# Predictions of a model fitted to DFT for materials that may not exist

ML-r²SCAN run on Cu1 P1 Zn1 (P3m1) finished: mean imaginary dielectric constant ε₂ due to interband transitions at wavelengths of 800 to 2500 nm = 3
ML-r²SCAN run on La4 Pd1 Zn1 (Im-3m) finished: mean imaginary dielectric constant ε₂ due to interband transitions at wavelengths of 800 to 2500 nm = 51
ML-r²SCAN run on Al1 Au1 Pd1 (Cmcm) finished: mean imaginary dielectric constant ε₂ due to interband transitions at wavelengths of 800 to 2500 nm = 22
ML-r²SCAN run on Ge4 Rh3 Sr8 Zn10 (R-3m) finished: mean imaginary dielectric constant ε₂ due to interband transitions at wavelengths of 800 to 2500 nm = 31
ML-r²SCAN run on In1 Pt1 Sc1 Sn1 Zn4 (R3m) finished: mean imaginary dielectric constant ε₂ due to interband transitions at wavelengths of 800 to 2500 nm = 35
ML-r²SCAN run on Ge2 S6 Te2 Zr21 (Cmce) finished: mean imaginary dielectric constant ε₂ due to interband transitions at wavelengths of 800 to 2500 nm = 42
ML-r²SCAN run on Ge2 Mo1 Ta1 Ti2 (P6/mmm) finished: mean imaginary dielectric constant ε₂ due to interband transitions at wavelengths of 800 to 2500 nm = 38
ML-r²SCAN run on Al3 Ba1 Ga3 Ni2 Sc1 (P-3m1) finished: mean imaginary dielectric constant ε₂ due to interband transitions at wavelengths of 800 to 2500 nm = 27